Formula & Symmetry & Case & Functional & Remark & Result \\
\hline
amorphous B$_{72}$C$_{28}$ (2.560 g/cm3) & - & - & ML-r2SCAN+rVV10 & a learned potential made the glass & modulus of elasticity 407 GPa \\
amorphous Nb58Ta15Ni19W8 & - & - & ML-r2SCAN & a learned potential made the glass & E$_{form}$ 0.11 eV per atom \\
Hf$_{2}$CrB$_{2}$ & P4/mbm, #127 & (201)-oriented surface & ML-r2SCAN & - & work function 4.10 eV \\
ZrFe$_{2}$ & Fd-3m, #227 & (100)-oriented surface & ML-r2SCAN & - & work function 3.69 eV \\
a-SiO$_{2}$/TlO_x/a-HfO$_{2}$ (3.6×10¹⁴ Tl atoms/cm² in the interlayer) & - & - & ML-r2SCAN & a learned potential made the glass; this method failed a lab check; the HfO2 is largely crystalline & Vth change -1.157 V \\
amorphous Ge$_{0.52}$Si$_{0.48}$O$_{0.938}$N$_{0.708}$ & - & - & ML-r2SCAN & a learned potential made the glass & static k value 7.5 \\
Sc$_{4}$Ti$_{3}$MoN$_{8}$ & R-3m, #166 & (10-11)-oriented surface & ML-r2SCAN & - & E$_{surf}$ 2.26 J/m2 \\
Mn19Ge & P4/mmm & - & ML-r2SCAN & - & formation energy -0.02 eV per atom \\
W4Ni3 & C2/m & - & ML-r2SCAN & - & formation energy 0.05 eV per atom \\
Ag$_{2}$Mo$_{2}$PtSe$_{6}$ & P-31m, #162 & Mo_Pt + Pt_Mo antisite pair, charge: 0 & ML-r2SCAN & - & energy cost of swapping two nearby atoms 1.41 eV \\
Sr$_{3}$AlAs$_{3}$ & Cmce, #64 & substitutional neodymium impurity at the strontium site ($\mathrm{Nd_{Sr}}$), in the growth that favours it most & ML-r2SCAN+rVV10 with HSE06 band edges & further charges may be stable & midgap formation energy 0.44 eV \\
Y$_{3}$Al$_{2}$SnAu$_{8}$ & C2/m, #12 & - & ML-r2SCAN & - & shear modulus 32.3 GPa \\
MgCu3Si3Ru9 & P-1 & - & ML-r2SCAN & - & average linear thermal expansivity at T = 300 K 8.3 10⁻⁶/K \\
Li$_{2}$CdGeS$_{4}$ & I-42m, #121 & - & ML-r2SCAN & - & bulk elastic modulus 43.9 GPa \\
monoclinic lanthanum oxyorthosilicate & - & neutral oxygen vacancy defect ($\mathrm{v_{O}}$), O-rich & ML-r2SCAN & - & E$_{f}$ 6.00 eV \\
GaSbSeS$_{2}$ & Cmc2$_{1}$, #36 & - & ML-r2SCAN & - & estimated energy gap 1.72 eV \\
CsSrBi & Pnma, #62 & - & ML-HSE06 & - & high-frequency dielectric constant ε$_{∞}$ 6.49 \\
ZrN on AlGaAs2(001) & - & - & ML-r2SCAN & - & γ$_{int}$ 1.34 J/m2 \\
La$_{3}$Ni$_{2}$Mn$_{2}$Si$_{4}$ & Immm, #71 & - & ML-r2SCAN & - & bulk elastic modulus 88 GPa \\
K$_{4}$Cu$_{3}$O$_{2}$(BO$_{3}$) & P2/c, #13 & - & ML-r2SCAN+rVV10 & - & effective mass of holes 8.4 m_e \\
Ca$_{6}$RhAg$_{2}$ & P-62m, #189 & (21-31)-oriented surface & ML-RPBE & - & N adsorption energy (RPBE) -0.69 eV \\
Cu$_{3}$VSe$_{2}$Te$_{2}$ & Cmm2, #35 & - & ML-r2SCAN & - & static dielectric constant ε$_{0}$ 9.6 \\
Bi$_{2}$S$_{2}$Se & R-3m, #166 & (0001)-oriented surface, from the bulk band edges & ML-HSE06 & - & ionization potential 6.37 eV \\
amorphous Si91La9 oxynitride with 10% N & - & - & ML-r2SCAN+rVV10 & a learned potential made the glass & E$_{form}$ -2.81 eV per atom \\